Q: What does ML-DFT (r2SCAN) give for Au in dilute solid solution in Ru [P63/mmc]?
A: The solution energy relative to the elemental solute is 1.45 eV.